Rough figures, taken from calculations and perturbed at random

Crystal, Symmetry, System, Theory, Result
m-HfO₂, -, N–Nb complex (N_O–Nb_Hf), approximate HSE06, (+3/0) level relative to the valence band maximum 1.11 eV
Nb, Im-3m, "Mg migration by the vacancy mechanism, bcc, on Nb's site, paired with a vacancy of Nb", approximate r2SCAN, E_mig for 3D diffusion 0.34 eV